Machine-learning estimates, not calculations

surrogate HSE06 predicts that a nearest-neighbor pair of interstitial Cu and Ti in place of one Si atom in 4H-SiC (remark: shallow levels aren't counted) has a transition level above valence band (+1/0) of 2.4 eV.

ML-predicted HSE06 predicts that a complex of a C_i interstitial and interstitial hydrogen in Hf0.5Zr0.5O2 in hafnia's polar orthorhombic form, with Hf and Zr in alternate (001) planes (remark: shallow levels aren't counted) has a (+5/+3) level measured from the valence band maximum of 2.81 eV.

ML-HSE06 gives Cu at an interstitial site as a nearest neighbour of P occupying one Ga site in β-Ga2O3 (space group C2/m) a binding energy when E_F lies at the host's own trapped hole's level of -2.09 eV.

estimated HSE06 gives a complex of N in place of one Si atom and substitutional Y on the Si sublattice in diamond cubic Si (space group Fd-3m) a binding energy with the Fermi level at the conduction band's bottom of 1.52 eV.